Task: estimate the ML-r²SCAN result for MgAlIO6 in P42nm.
Answer: effective hole mass 1.89 m_e

Task: estimate the ML-r²SCAN result for Ba₅NaTa₂H₁₈Ir in Fm3̄m, cubic (at 300 K).
Answer: lattice thermal conductivity κl in the absence of isotopic disorder 4.3 W/m·K

Q: What does ML-r²SCAN give for a (012)-oriented surface of LiBiMg₇Sn₃O₁₆ in P2, monoclinic?
A: The ionization potential is 5.97 eV.

Q: What does ML-HSE give for C₁₂H₁₆Na₂N₁₂O₁₆Zn in C2/m, monoclinic?
A: The predicted bandgap energy is 6.03 eV.

Task: estimate the ML-r²SCAN with HSE06 band edges result for Ca2N on ZnO(000-1) (remark: this method failed a lab check).
Answer: Schottky barrier height for electrons 0.12 eV

Task: estimate the ML-HSE06, on the structure from r²SCAN+U result for BaTi₆O₁₁ in Cmc2₁, orthorhombic.
Answer: optical permittivity ε_opt 5.97

Q: What does ML-LDA give for Ga2Si3Ge3 in Pn-3m?
A: The E_f is 0.11 eV per atom.

Task: estimate the ML-r²SCAN, from the Fermi surface result for YPtCo₄ in P6̄m2, hexagonal.
Answer: average plasma frequency 4.20 eV